Surrogate-model predictions

## Na (110)/TaN-ended TaN (10−11) (tungsten carbide type) interface
surrogate r2SCAN+rVV10 results
remark: this method has passed no lab check, and failed one on pairs that react
interfacial work of separation: 1.2 J m-2

## Nb (110) [Im-3m] on top of Cu3TaTe4 (100) [P-43m]
surrogate r2SCAN+rVV10 results
remark: this method failed a lab check: work of separation
interfacial work of separation: 1.6 J m-2

## R-3c LaCuO3(11-20) on Im-3m W(110)
surrogate r2SCAN+rVV10 results
interfacial work of separation: 4.8 J m-2

## F-43m VFeSb(100) on I-42m Cu2HgGeS4(001)
surrogate r2SCAN+rVV10 results
interfacial work of separation: 2.3 J m-2

## SrTl (110) [Pm-3m] on top of CdS (110) [F-43m]
surrogate r2SCAN+rVV10 results
remark: this method failed a lab check: work of separation
interfacial work of separation: 1.4 J m-2

## CaZn2P2 (0001) [P-3m1] on top of PbClF (001) [P4/nmm]
surrogate r2SCAN+rVV10 results
interfacial work of separation: 0.3 J m-2

## R-3m RbSmO2(10-14) on C2/c YNbO4(010)
surrogate r2SCAN+rVV10 results
interfacial work of separation: 1 J m-2

## Pmc21 InGaN2(010) [wurtzite (10-10)] on P63mc ZnO(10-10)
surrogate r2SCAN+rVV10 results
interfacial work of separation: 3.3 J m-2

## BaAg5 (11-21) [P6/mmm] on top of Bi2Ir2O7 (100) [Fd-3m]
surrogate r2SCAN+rVV10 results
interfacial work of separation: 1.9 J m-2

## Ti2N (111) [P4_2/mnm] on top of In (101) [I4/mmm]
surrogate r2SCAN+rVV10 results
interfacial work of separation: 2.4 J m-2

## V5Si3 (100) [I4/mcm] on top of IrO2 (100) [P4_2/mnm]
surrogate r2SCAN+rVV10 results
interfacial work of separation: 4.8 J m-2

## NbSi2 (0001) [P6_222] on top of DyH2 (111) [Fm-3m]
surrogate r2SCAN+rVV10 results
interfacial work of separation: 2.4 J m-2

## LaGa2 (0001) [P6/mmm] on top of Hf2S (0001) [P6_3/mmc]
surrogate r2SCAN+rVV10 results
interfacial work of separation: 3.2 J m-2

## F-43m GaAs(110) on Pca21 HfO2(110)
surrogate r2SCAN+rVV10 results
interfacial work of separation: 0.8 J m-2

## IrSi (101) [Pnma] on top of CoAl (110) [Pm-3m]
surrogate r2SCAN+rVV10 results
interfacial work of separation: 3.8 J m-2

## Ag2BaGeS4 (110) [I-42m] on top of AgScSe2 (10-12) [P-3m1]
surrogate r2SCAN+rVV10 results
interfacial work of separation: 0.9 J m-2

## P4/mmm TiAlN2(001) [rock salt (100)] on P63/mmc AuSn(10-10)
surrogate r2SCAN+rVV10 results
interfacial work of separation: 1.5 J m-2

## PrB6 (111) [Pm-3m] on top of ZnSe (110) [F-43m]
surrogate r2SCAN+rVV10 results
remark: this method failed a lab check: work of separation
interfacial work of separation: 0.5 J m-2

## NbSi2 (10-10) [P6_222] on top of ZnS (110) [F-43m]
surrogate r2SCAN+rVV10 results
remark: this method failed a lab check: work of separation
interfacial work of separation: 1.3 J m-2

## SrSn (010) [Cmcm] on top of TaO2 (100) [P4_2/mnm]
surrogate r2SCAN+rVV10 results
interfacial work of separation: 1.2 J m-2

## NbB2 (10-11) [P6/mmm] on top of MnPt (001) [P4/mmm]
surrogate r2SCAN+rVV10 results
interfacial work of separation: 3.8 J m-2

## Fm-3m HgPo(100) on P63/mmc Ti3SiC2(10-12)
surrogate r2SCAN+rVV10 results
interfacial work of separation: 1.5 J m-2

## LaMg3 (110) [Fm-3m] on top of KBr (110) [Fm-3m]
surrogate r2SCAN+rVV10 results
remark: this method failed a lab check: work of separation
interfacial work of separation: 0.4 J m-2

## CaAg (111) [Cmcm] on top of BaSi2O5 (100) [Pnma]
surrogate r2SCAN+rVV10 results
remark: this method failed a lab check: work of separation
interfacial work of separation: 0.8 J m-2